## amorphous As18Sn11Te71
ML-r²SCAN+rVV10 results
remark: a learned potential made the glass
formation energy: 0.07 eV/atom

## a-P-Na-O (cation ratio P:Na = 50:50)
ML-r²SCAN+rVV10 results
remark: a learned potential made the glass
formation energy: -2.42 eV/atom

## iron-sodium-silicon metallic glass (78 at.% Fe, 7 at.% Na and 15 at.% Si)
ML-DFT (r2SCAN) results
remark: a learned potential made the glass
formation energy: 0.04 eV/atom

## cobalt-silicon-boron metallic glass (83 at.% Co, 11 at.% Si and 6 at.% B)
ML-DFT (r2SCAN) results
remark: a learned potential made the glass
formation energy: 0.00 eV/atom